{"formula": "BaB4Te7", "sg": "Pmn21", "case": "at 300 K", "xc": "ML-r²SCAN", "isochoric heat capacity [MJ/(m³ K)]": 1.36}
{"formula": "Zn6Sn2Ge2Pd13Pt3", "sg": "#11", "xc": "ML-r²SCAN", "interband ε2 (3 eV)": 9.8}
{"formula": "Na4CaSi2S6", "sg": "C2", "xc": "ML-r²SCAN", "electron density of states mass [m_e]": 1.66}
{"formula": "SrNa2F8", "sg": "#12", "xc": "ML-HSE06", "electronic polarisability [Å³ per formula unit]": 10.9}